# Values estimated by a neural network for known or invented materials (not calculations)

cubic gallium phosphide (110)/tetragonal strontium orthotitanate (001) stack, coincidence cell 2; ML-r²SCAN+rVV10 (remark: this method failed a lab check); work of separation per unit area: 0.70 J m⁻²
P4/mmm BaNb7O9(001) on R-3c TeO3(10-11); ML-r²SCAN+rVV10 (remark: this method failed a lab check); work of separation per unit area: 3.48 J m⁻²
P-1 CaGe2O5(010) on Fm-3m NaI(100); ML-r²SCAN+rVV10 (remark: this method failed a lab check); work of separation per unit area: 0.47 J m⁻²
defect chalcopyrite zinc aluminum selenide (100)/hexagonal zinc oxide (11-20) stack, coincidence cell 2; ML-r²SCAN+rVV10 (remark: this method failed a lab check); work of separation per unit area: 0.30 J m⁻²
bcc molybdenum(110)/hexagonal cadmium sulfide (11-20) stack; ML-r²SCAN+rVV10 (remark: this method failed a lab check); work of separation per unit area: 2.12 J m⁻²
Fm-3m TaN(100) on Pnma CaTiO3(001); ML-r²SCAN+rVV10 (remark: this method failed a lab check); work of separation per unit area: 1.99 J m⁻²
Pm-3m MgAu(110) on Fm-3m BaSe(100); ML-r²SCAN+rVV10 (remark: this method failed a lab check); work of separation per unit area: 0.69 J m⁻²
rutile ruthenium dioxide (110)/orthorhombic strontium zirconate (010) stack, coincidence cell 4; ML-r²SCAN+rVV10 (remark: this method failed a lab check); work of separation per unit area: 1.61 J m⁻²
rhombohedral SmSI(0001)/orthorhombic lead bromide (001) stack; ML-r²SCAN+rVV10 (remark: this method failed a lab check); work of separation per unit area: 0.19 J m⁻²
orthorhombic SrSn(010)/fcc gold(111) stack, coincidence cell 2; ML-r²SCAN+rVV10 (remark: this method failed a lab check); work of separation per unit area: 1.56 J m⁻²
fcc platinum(111)/orthorhombic magnesium dititanate (001) stack; ML-r²SCAN+rVV10 (remark: this method failed a lab check); work of separation per unit area: 1.20 J m⁻²
orthorhombic platinum silicide (100)/cubic lithium sulfide (111) stack; ML-r²SCAN+rVV10 (remark: this method failed a lab check); work of separation per unit area: 0.87 J m⁻²
Fm-3m LiBr(100) on R-3c TeO3(11-20), fit 2; ML-r²SCAN+rVV10 (remark: this method failed a lab check); work of separation per unit area: 0.84 J m⁻²
tetragonal AlInP2(112) [zincblende (110)]/fcc copper(111) stack; ML-r²SCAN+rVV10 (remark: this method failed a lab check); work of separation per unit area: 2.01 J m⁻²
cubic cobalt disilicide (111)/cubic zirconium nitride (100) stack; ML-r²SCAN+rVV10 (remark: this method failed a lab check); work of separation per unit area: 2.43 J m⁻²
I41/amd Sn(100) on P-3m1 MgBr2(0001); ML-r²SCAN+rVV10 (remark: this method failed a lab check); work of separation per unit area: 0.24 J m⁻²
tetragonal Cs2HgO2(001)/monoclinic vanadium pentoxide (001) stack; ML-r²SCAN+rVV10 (remark: this method failed a lab check); work of separation per unit area: 0.53 J m⁻²
bcc sodium(110)/monoclinic gallium oxide (100) stack; ML-r²SCAN+rVV10 (remark: this method failed a lab check); work of separation per unit area: 0.76 J m⁻²
cubic rubidium bromide (100)/bcc molybdenum(100) stack; ML-r²SCAN+rVV10 (remark: this method failed a lab check); work of separation per unit area: 0.68 J m⁻²
rock-salt lithium iodide (100)/cubic hafnium oxide (110) stack; ML-r²SCAN+rVV10 (remark: this method failed a lab check); work of separation per unit area: 0.86 J m⁻²
orthorhombic ditungsten carbide (101)/tetragonal hafnium oxide (101) stack; ML-r²SCAN+rVV10 (remark: this method failed a lab check); work of separation per unit area: 2.25 J m⁻²
α-AlAsO4(01-12)/tetragonal RuIn3(101) stack; ML-r²SCAN+rVV10 (remark: this method failed a lab check); work of separation per unit area: 1.44 J m⁻²
hexagonal tungsten mononitride (10-12)/tetragonal barium titanate (100) stack, coincidence cell 4; ML-r²SCAN+rVV10 (remark: this method failed a lab check); work of separation per unit area: 3.12 J m⁻²
cubic Ca3SnO(110)/tetragonal potassium tetrachloroplatinate (111) stack; ML-r²SCAN+rVV10 (remark: this method failed a lab check); work of separation per unit area: 1.32 J m⁻²